Neural-network predictions for possibly hypothetical materials

[ML-DFT-r2SCAN] Mg in Cu at 700 K: ΔG_seg at grain boundaries = -0.45 eV
[ML-DFT-r2SCAN] orthorhombic VMo2(010) surface in Fmmm: surface energy σ = 2.96 J/m^2
[ML-DFT-r2SCAN] trigonal Zn3ZrIr4 in P-31m: bulk modulus B = 226 GPa
[ML-DFT-r2SCAN] monoclinic Cs5O2(110) surface in C2/c: E_vac − EF = 1.72 eV
[ML-DFT-r2SCAN] tetragonal CdSiAs2(102) surface in I-42d, from the bulk band edges: ionization potential = 5.13 eV
[ML-r²SCAN+rVV10] orthorhombic ZrCs3TeBr5 in Cmmm: me* = 2.25 m_0
[ML-DFT-r2SCAN] hexagonal MnMgB4 in P6/mmm: ħω_p = 3.39 eV
[ML-r²SCAN+U] monoclinic MoLu2Ba3O9 in C2/m: hole eff. mass = 2.35 m_0
[ML-DFT-HSE06] rhombohedral Pd5SrBa4O15 in R-3m: high-frequency dielectric constant ε∞ = 5.50
[ML-DFT-r2SCAN] cubic Al in Fm-3m, dilute solid solution of cobalt: impurity solution energy relative to its pure element = -0.71 eV
[ML-r²SCAN+rVV10] orthorhombic Ba3PBr2(011) surface in Fddd: surface energy σ = 0.43 J/m^2
[ML-r²SCAN+rVV10] monoclinic HgCd2Zn4BeS8(12-1) surface in Pm: surface energy σ = 0.55 J/m^2
[ML-DFT-r2SCAN] tetragonal TiAlAcCaO6(001) surface in P4/nmm: surface energy σ = 1.42 J/m^2
[ML-DFT-HSE06] cubic Y2HgS4 in Fd-3m, S vacancy defect (VS) (remark: further charges may be stable): donor level (0/+) above Ev = 1.22 eV
[ML-r²SCAN+rVV10] NaLi2Mg2GaAs2S2 in P21/c, neutral S vacancy, S-rich: formation enthalpy = 5.10 eV
[ML-r²SCAN+rVV10 with HSE06 band edges] orthorhombic CdSmCsTe3 in Cmcm, Cs vacancy defect (VCs), at the allowed chemical potentials that minimize its formation energy (remark: further charges may be stable): defect formation energy E^f for a mid-gap Fermi level = 0.16 eV